# Machine-learning estimates for materials that may not exist

We ran ML-DFT-r2SCAN on a neutral vacant Li site (VLi) in Ag<sub>6</sub>LiSn<sub>2</sub> (C2/c, no. 15) (Li-rich) and found that its unrelaxed defect formation energy is 1.11 eV.

We ran ML-r2SCAN+rVV10 and r2SCAN on CdGa<sub>2</sub>O<sub>3</sub>Te (P1, no. 1) and found that its hole-polaron mass m<sub>pol</sub> is 1.86 m0.

When Cu<sub>5</sub>LiPt<sub>6</sub> (Cmmm, no. 65) is calculated with ML-DFT-r2SCAN, the Im ε<sub>inter</sub> at ħω = 5 eV is 5.06.

When Gd<sub>2</sub>N<sub>6</sub>Na<sub>6</sub>U (P-31m, no. 162) is calculated with ML-DFT-r2SCAN, the effective mass of electrons in the (001) plane is 3.2 m0.

We ran ML-DFT-r2SCAN on Ga<sub>6</sub>H<sub>6</sub>K<sub>2</sub> (P-43m, no. 215) and found that its Debye temperature (Θ<sub>D</sub>) is 313 K.

When Co<sub>3</sub>Cu<sub>42</sub>Fe<sub>8</sub>Ni<sub>7</sub> (P4/mmm, no. 123) is calculated with ML-DFT-r2SCAN, the Im ε<sub>inter</sub> at ħω = 1.5 eV is 23.9.

When ErRh2Al6 (No. 123) is calculated with ML-DFT-r2SCAN, the lowest-energy plasmon is 16.9 eV.

When Au<sub>4</sub>Ba<sub>2</sub>GaZn<sub>3</sub> (P-4m2, no. 115) is calculated with ML-DFT-r2SCAN, the Im ε<sub>inter</sub> at ħω = 0.5 eV is 73.

When Ta<sub>4</sub>Ti (R-3m, no. 166) is calculated with ML-DFT-r2SCAN, the width of the photon-energy range with hyperbolic dispersion is 0.000 eV.

When Hf<sub>4</sub>MoNi (F-43m, no. 216) is calculated with ML-DFT-r2SCAN, the saturation magnetization is 0.026 T.

When Ge5(AsO4)3F (P63/m) is calculated with ML-DFT-HSE06, the estimated minimum vertical gap between the valence and conduction bands is 4.75 eV.

We ran ML-DFT-r2SCAN on Sc2MgAl9 (P4/mmm) and found that its solar absorptance α<sub>s</sub> (opaque) is 30.4 %.